Values estimated by a neural network for real and hypothetical materials (not calculations).

Within an ML model of the study of adsorption in HSE06 (starting from r²SCAN's structures), the (103) face of copper nickel iridium oxide CuNiIrO₄ in Imma is found to have a HSE06 adsorption energy of OH of -0.1 eV.
Y_Sr in Sr₂Li₂Y₂Ag₂S₉ in R3m (in the growth that favours it most) was studied in ML-r²SCAN+rVV10 with HSE06 band edges (remark: further charges may be stable), where its formation energy (E_F = E_g/2) equals 0.7 eV.
Within ML-r²SCAN+rVV10, Mn₂Sb₂S₅ in C2/m is found to have an average lattice thermal conductivity κ_L at 300 K without isotope scattering (Boltzmann transport equation, r2SCAN) of 1.6 W m⁻¹ K⁻¹.
Within ML-r²SCAN+rVV10 with HSE06 band edges, 1L MoS₂ in contact with Zn (101̄0) (remark: this method failed a lab check) is found to have a Schottky barrier Φ_n of 0.5 eV.